Machine-learning estimates, not calculations

With ML-HSE06, we obtain for Nb substituting for Hf directly beside a single As atom replacing O in monoclinic HfO2 (remark: shallow levels aren't counted) a E(-1/-2) − E_VBM of 4.73 eV. With surrogate HSE06, we obtain for the As_C-Au_C pair in C [Fd-3m] (remark: shallow levels aren't counted) a transition level above valence band (+1/0) of 0.67 eV. Calculations on Fe at an interstitial site and Nb on the Si sublattice side by side in alpha-quartz SiO2 [P3221] with ML-HSE06 (remark: shallow levels aren't counted) yield a transition level above valence band (+3/+2) of 0.81 eV. Calculations on the Mg_In-Sr_In complex in bixbyite In2O3 with estimated HSE06 (remark: shallow levels aren't counted) yield a +1/0 thermodynamic level (from VBM) of 0.6 eV. Calculations on a silicon atom occupying a titanium site paired with a carbon interstitial in rutile TiO2 with ML-estimated HSE06 (remark: shallow levels aren't counted) yield a E(+2/+1) − E_VBM of 2.52 eV. Calculations on the Ga_O-V_Zn complex in InGaZnO4 [P2/m] (an ordered alloy) with ML-estimated HSE06 (remark: shallow levels aren't counted) yield a transition level above valence band (+5/+3) of 0.62 eV. Calculations on a nearest-neighbor pair of lanthanum substituting for silicon and fluorine on the oxygen site in zircon, ZrSiO4 with estimated HSE06 (remark: shallow levels aren't counted) yield a ε(0/-2) − E_V of 5.71 eV. Calculations on one Ba atom in place of a host Si atom and C substituting for O side by side in hafnon, HfSiO4 with estimated HSE06 (remark: shallow levels aren't counted) yield a transition level above valence band (+2/+1) of 3.11 eV. With ML-estimated HSE06, we obtain for the C_i-H_i pair in α-Al2O3 [R-3c] (remark: shallow levels aren't counted) a (+3/+2) level measured from the valence band maximum of 2.09 eV. Calculations on an interstitial F atom and Ge at a site normally held by In on neighbouring sites in zinc-blende InP with ML-predicted HSE06 (remark: shallow levels aren't counted) yield a +2/0 charge-state transition energy above the VBM of 0.03 eV. With surrogate HSE06, we obtain for zinc in place of one germanium atom paired with a missing oxygen atom in quartz-type GeO2 (remark: shallow levels aren't counted) a +1/0 level relative to the VBM of 1.55 eV. With ML-estimated HSE06, we obtain for a single Sc atom replacing Al paired with one Mn atom in place of a host Al atom at nearest-neighbour distance in wurtzite AlN (remark: shallow levels aren't counted) a location of ε(+1/0) above the valence band edge of 1.3 eV.